Estimates for ideal, clean interfaces

crystal & method & remark & work of separation [J/m²] \\
\hline
film of bcc W(110) on RuB$_{2}$(110) & surrogate r2SCAN+rVV10 & - & 5.3 \\
film of ZrB$_{12}$(110) on HfMo$_{2}$(110) & surrogate r2SCAN+rVV10 & - & 6.1 \\
film of Fe(110) on V$_{5}$Si$_{3}$(101) & surrogate r2SCAN+rVV10 & - & 4.7 \\
film of Cu$_{2}$ZnSnS$_{4}$(100) on PbTe(100) & surrogate r2SCAN+rVV10 & - & 0.4 \\
Fd-3m HfW2(110) on P63/mmc Mg(10-10) & surrogate r2SCAN+rVV10 & - & 2.9 \\
film of Co$_{2}$FeAl(100) on Ag(100) & surrogate r2SCAN+rVV10 & - & 3.4 \\
film of Nb$_{4}$O$_{5}$(201) on Ca$_{3}$GeO(110) & surrogate r2SCAN+rVV10 & this method failed a lab check: work of separation & 2 \\
film of Mo$_{5}$Si$_{3}$(110) on FePt(101) & surrogate r2SCAN+rVV10 & - & 4.2 \\
Pnma Cr3C2(001) on P6/mmm YB2(10-10) & surrogate r2SCAN+rVV10 & - & 5.6 \\
film of Pd(100) on CrO$_{2}$(110) & surrogate r2SCAN+rVV10 & - & 1.8 \\
P63/mmc WSe2(0001) on Pnma MgB4(100) & surrogate r2SCAN+rVV10 & - & 0.5 \\
film of AgScSe$_{2}$(10$\bar{1}$0) on Au$_{2}$O$_{3}$(100) & surrogate r2SCAN+rVV10 & - & 2.4 \\